* YIrSe3 (space group Pnma), (102) surface, from the bulk band edges: ML-HSE06 hybrid DFT IP 5.45 eV
* NiGeO<sub>3</sub> (space group Cmcm), (021) surface plane, from the bulk band edges: ML-r2SCAN meta-GGA IP 7.43 eV
* CoY7Cl12 (space group R-3), (3-1-21) surface, from the bulk band edges: ML-r2SCAN meta-GGA IP 3.56 eV
* Pt<sub>2</sub>Pd(SO<sub>4</sub>)<sub>2</sub> (space group P-1), (010) surface plane, from the bulk band edges: ML-HSE06 hybrid DFT IP 7.59 eV
* Sr<sub>3</sub>Mn<sub>2</sub>O<sub>8</sub> (space group R-3m), (01-15) surface plane, from the bulk band edges: ML-HSE06 hybrid DFT IP 6.84 eV
* CH3CoNa3O7P2 (space group P2_1/m), (101) surface plane, from the bulk band edges: ML-r2SCAN meta-GGA IP 4.97 eV
* CrTi<sub>3</sub>(PO<sub>4</sub>)<sub>6</sub> (space group R3), (0001) surface plane, from the bulk band edges: ML-r2SCAN meta-GGA IP 8.90 eV
* RbBr (space group Cmcm), (001) surface, from the bulk band edges: ML-HSE06 hybrid DFT IP 6.59 eV
* Ba<sub>3</sub>YInS<sub>6</sub> (space group R-3c), (11-20) surface plane, from the bulk band edges: ML-HSE06 hybrid DFT IP 4.63 eV
* Bi2O2Se (space group I4/mmm), (110) surface, from the bulk band edges: ML-r2SCAN meta-GGA IP 4.95 eV
* NaLiZnH<sub>4</sub> (space group Cmcm), (041) surface plane, from the bulk band edges: ML-r2SCAN meta-GGA IP 5.48 eV
* Ba2YAg5S6 (space group C2/m), (010) surface, from the bulk band edges: ML-HSE06 hybrid DFT IP 4.99 eV
* CeTi<sub>2</sub>O<sub>6</sub> (space group C2/c), (11-1) surface plane, from the bulk band edges: ML-HSE06 hybrid DFT IP 8.28 eV
* Ti3N4 (space group R-3m), (10-11) surface, from the bulk band edges: ML-HSE06 hybrid DFT IP 5.71 eV
* BaMn<sub>2</sub>O<sub>4</sub> (space group Pbcm), (112) surface plane, from the bulk band edges: ML-r2SCAN meta-GGA IP 4.98 eV
* MnNb2CoGe4O16 (space group Cmmm), (010) surface, from the bulk band edges: ML-r2SCAN+U IP 7.26 eV
* Cu<sub>2</sub>V<sub>2</sub>O<sub>7</sub> (space group C2/c), (221) surface plane, from the bulk band edges: ML-r2SCAN meta-GGA IP 7.14 eV
* K<sub>2</sub>CuP<sub>2</sub>O<sub>7</sub> (space group C2/c), (100) surface plane, from the bulk band edges: ML-r2SCAN meta-GGA IP 5.02 eV
* Dy<sub>2</sub>Ca(SO<sub>4</sub>)<sub>2</sub>(TeO<sub>3</sub>)<sub>2</sub> (space group I-42m), (301) surface plane, from the bulk band edges: ML-HSE06 hybrid DFT (remark: 4f levels left out) IP 8.14 eV
* RbMgP (space group P4/nmm), (102) surface plane, from the bulk band edges: ML-r2SCAN meta-GGA IP 3.12 eV
* Ra<sub>2</sub>SrO<sub>3</sub> (space group P-3m1), (10-10) surface plane, from the bulk band edges: ML-HSE06 hybrid DFT IP 3.92 eV
* HfTa3SiB3O16 (space group P-4m2), (001) surface, from the bulk band edges: ML-HSE06 hybrid DFT IP 8.76 eV
* GdBiV<sub>5</sub>O<sub>14</sub>(AsO<sub>4</sub>) (space group C2), (021) surface plane, from the bulk band edges: ML-HSE06 hybrid DFT IP 9.26 eV
* Mg<sub>2</sub>Nb<sub>4</sub>SiO<sub>14</sub> (space group P4<sub>2</sub>/nmc), (116) surface plane, from the bulk band edges: ML-r2SCAN meta-GGA IP 7.97 eV